Rough figures, taken from calculations and perturbed at random.

Within the approximate r²SCAN approximation, the unrelaxed work of separation for crystalline NbWC2 on top of amorphous ZrO2 (remark: a learned potential made the glass) takes the value about 0.94 J/m².
Note that the approximate PBE0 binding energy (positive if they attract) (La_Hf(-1) + Ta_Hf(+1) → La_Hf–Ta_Hf(0)) for Ta substituting for Hf complexed with La substituting for Hf in orthorhombic hafnium oxide (HfO2) (Pca2_1) is 0.3 eV.
In the approximate r²SCAN description of Te at a substitutional site complexed with Bi at a substitutional site in silicon (Si), the metastable transition level above valence band (+3/+2) is -0.7 eV.
Approximate r²SCAN | As incorporated on Ge or Si sites at the boundary between the Si0.75Ge0.25 layer and the underlying Si(110) (1.19 × 10¹⁴ atoms per square centimeter) (remark: the alloy is an ordered stand-in) | partition energy (inside Si0.75Ge0.25 less inside Si) | -0.2 eV
According to approximate HSE, the segregation energy (from the interior of In0.5Ga0.5P) for Si incorporated on Ga or In sites at the In0.5Ga0.5P/GaAs(001) heterojunction interface (1.56 × 10¹⁴ atoms per square centimeter) equals 0.12 eV.
When N substituting for O complexed with Al substituting for Si in quartz (silica) (P3_221) is treated with approximate HSE, the transition level below conduction band (0/-1) is 4.7 eV.
